Values estimated by a neural network for materials that may not exist (not simulated directly)

BaSb2 in Fd-3m, cubic by ML-DFT (r2SCAN) -> resistivity at 300 K 84 μΩ cm